The tabulated ML-estimated volume per atom of ScN2H5O9 is 10.25 Å^3. The tabulated ML-estimated forbidden gap of BiTl2KS3 is 1.56 electron volts. The tabulated ML-estimated lattice constant a of BaCaSbF [P4/nmm] is 4.067 angstroms. The tabulated ML-estimated highest zone-centre phonon frequency of Na6DyH5O8 is 2800 cm⁻¹. The tabulated ML-estimated volume modulus of GdRu1.86Rh1.14B is 182 GPa. The tabulated ML-estimated forbidden gap of GaNaGe2Se6 is 1.72 electron volts. The tabulated ML-estimated Debye temperature of LaZn3.96Pt0.04 (Cmcm, orthorhombic) is 307 K. The tabulated ML-estimated volume modulus of PbMnO3 is 70 GPa. The tabulated ML-estimated thermal conductivity of Dy2AlIrO6 is 10 W/m·K. The tabulated ML-estimated forbidden gap of Se0.97Te0.03 is 1.38 electron volts. The tabulated ML-estimated lattice constant c of TiB2Ni3 (P6/mmm, hexagonal) is 3.536 Å. The tabulated ML-estimated volume per atom of PtF4S12 is 19.20 Å^3. The tabulated ML-estimated forbidden gap of Mg4RbP3 is 2.04 electron volts. The tabulated ML-estimated forbidden gap of CaAlCl0.4F4.6 is 10.01 electron volts. The tabulated ML-estimated highest zone-centre phonon frequency of BaAsSe is 280 cm⁻¹. The tabulated ML-estimated volume per atom of HfAl0.41Au1.59 is 17.78 Å^3.